Surrogate-model predictions

Compound	Theory	Remark	Work of separation [J/m²]
Ta2C(01-11) on top of PdCoO2(0001)	ML-r2SCAN+rVV10	-	5
TaB(010) on top of Pt(111)	ML-r2SCAN+rVV10	-	6
SrCN2(01-12) on top of ScAlN2(110) [wurtzite (10-10)]	ML-r2SCAN+rVV10	-	1.2
F-43m BAs(110) on Pnma SrY2O4(001)	ML-r2SCAN+rVV10	-	1.6
Ru7B3(10-10) on top of NbAs(103)	ML-r2SCAN+rVV10	-	3.1
Cu(111) on top of KHgF3(110)	ML-r2SCAN+rVV10	this method failed a lab check: work of separation	1.6
Sn(100) on top of Ta2AlC(0001)	ML-r2SCAN+rVV10	-	3.3
Ru(10-10) on top of hexagonal MoS2(0001)	ML-r2SCAN+rVV10	this method failed a lab check: work of separation	1.7
LaGaO3(001) on top of KTaO3(110)	ML-r2SCAN+rVV10	-	3
Bi(0001) on CaTiO3(001) (orthorhombic perovskite structure)	ML-r2SCAN+rVV10	this method failed a lab check: a work of adhesion's change between two substrates	0.4
Ti5Si3(10-11) on top of ZrGe(010)	ML-r2SCAN+rVV10	-	3.2
Fm-3m Li3Sb(111) on Pbcm PbO(100)	ML-r2SCAN+rVV10	-	0.4
Hf(0001) on top of NbIr3(100)	ML-r2SCAN+rVV10	-	6.5
P6222 NbGe2(10-10) on R-3m AgInO2(01-12)	ML-r2SCAN+rVV10	this method failed a lab check: work of separation	1.9
Sr(0001) on top of Mg2Sn(111)	ML-r2SCAN+rVV10	this method failed a lab check: work of separation	1
Fd-3m LiZn(111) on I41/amd Sn(101)	ML-r2SCAN+rVV10	-	1.4
CaTi2O4(001) on top of Ta2Si(112)	ML-r2SCAN+rVV10	-	2.5
Pd2B(110) on top of SnO2(110)	ML-r2SCAN+rVV10	this method failed a lab check: work of separation	1.4
Nb5Te4(100) on top of LiI(110)	ML-r2SCAN+rVV10	this method failed a lab check: work of separation	0.3
R-3m Pt2Te3(0001) on R-3m CsICl2(01-12)	ML-r2SCAN+rVV10	this method failed a lab check: work of separation	0.2
ZnGa2O4(100) on top of MgS(100)	ML-r2SCAN+rVV10	-	1.2
TlF(100) on top of HfSe3(001)	ML-r2SCAN+rVV10	-	0.3
Pb(001) coating on PtSi(011)	ML-r2SCAN+rVV10	this method has passed no lab check, and failed one on pairs that react	1.4
R-3m Bi4Se3(0001) on P-3m1 CaI2(0001)	ML-r2SCAN+rVV10	this method failed a lab check: work of separation	0.2